Approximate values: calculated results with some random noise added.

The approximate PBE0 value of the (3-/4-) CTL above the VBM for a complex of a substitutional germanium impurity at the aluminum site and a substitutional zirconium impurity at the aluminum site in alpha-alumina (R$\bar{3}$c) (remark: some electrons of Ge_Al–Zr_Al(-3) may be the host's own; some electrons of Ge_Al–Zr_Al(-4) may be the host's own; Ge_Al–Zr_Al(-4) may not be converged; the host may rearrange around Ge_Al–Zr_Al(-4)) is 7.95 eV.
For substitutional As on the N site at the In$_{0.25}$Ga$_{0.75}$N/GaN(0001) interface (2.85×10¹⁴ per cm²), the energy of segregation to the interface from within GaN expected from approximate r2SCAN is -0.53 eV.
The predicted energy of segregation from the bulk for As for Si in plane 4 (site 6, with 4 Si as neighbours) at a contact of amorphous Ti0.50Si0.50 on Si, wide sample 6, using approximate r²SCAN (VASP, relaxed), is about -0.68 eV.
For the unrelaxed work of adhesion of the W(111)–1L-Bi$_{2}$Se$_{3}$ interface (remark: the sheet didn't stay whole), approximate r²SCAN+rVV10 yields 4.33 J/m2.
With the approximate r²SCAN+rVV10 with HSE06 band edges functional, the conduction band offset of ZnSiAs$_{2}$ with respect to InGaO$_{3}$ for the tetragonal ZnSiAs$_{2}$(101)/hexagonal InGaO$_{3}$(11$\bar{2}$0) interface works out to 1.0 eV.
The predicted energy of segregation from the bulk for a substitutional arsenic impurity at the amorphous-Pt$_{0.50}$Si$_{0.50}$-on-Si contact (sample 2, atomic plane 1, Si site 1, first shell of 2 Pt and 2 Si), using approximate r²SCAN (VASP, relaxed), is about -1.0 eV.
The approximate r2SCAN prediction for the energy of segregation to the interface from within AlAs of P in place of As at the interface of AlAs on GaAs(001) (0.78×10¹⁴ per cm²) is -0.01 eV.
